Within ML-r2SCAN with HSE06's shift, amorphous Ge37In30S33 (remark: a learned potential made the glass; this method failed a lab check) is found to have an estimated Tauc gap of 0.41 eV. RuAlB2 in P-6m2 was studied in ML-r2SCAN, where its shear modulus equals 92 GPa. Within ML-HSE06, S on Cd's site in MgCdS2 in P3m1 (remark: further charges may be stable) is found to have a transition level above valence band (+1/0) of 0.93 eV. Within ML-r2SCAN, MgSc2CuO4 in P3221 is found to have a static permittivity of 18.1. A (1 0 0)-oriented surface of zinc silicon diphosphide (ZnSiP2) in P41212 was studied in ML-r2SCAN+rVV10, where its ionization potential equals 5.47 eV. ScGa on InGaAs2(001) was studied in ML-r2SCAN, where its interface energy equals -0.48 J/m². Within ML-r2SCAN+rVV10 with HSE06 band edges, 1L MoSSe (S side down) in contact with Sn(100) (remark: this method failed a lab check) is found to have an electron barrier of 0.35 eV. NbAs(101) [I41md] on a SiGe(110) [F-43m] substrate was studied in ML-r2SCAN+rVV10 (remark: this method failed a lab check), where its work of separation equals 2.35 J/m². Ti2Al7V4Ag in Amm2 was studied in ML-r2SCAN, where its energy of formation equals -0.30 eV per atom. amorphous Al65Hf35 oxynitride with 43% N was studied in ML-r2SCAN (remark: a learned potential made the glass), where its static dielectric constant equals 14.2. PbAu7TcSb7F48 in P1 was studied in ML-HSE06+D3, where its estimated band gap equals 2.65 eV. Within ML-r2SCAN+rVV10, CdIr2Te6 in Pbca is found to have an estimated band gap of 0.25 eV. amorphous Ti12Sb4Te84 was studied in ML-r2SCAN+rVV10 (remark: a learned potential made the glass), where its density equals 5.54 g/cm³. Within ML-r2SCAN+D4, Ni2MnO3 in P-3m1 is found to have a static permittivity of 14.3. Zr3Ti on amorphous HfSiO4 was studied in ML-r2SCAN (remark: a learned potential made the glass; this method failed a lab check), where its effective work function equals 3.93 eV. Within ML-r2SCAN, Hf3Ni3Bi4 in I-43d is found to have a hole mass of 1.48 m_e.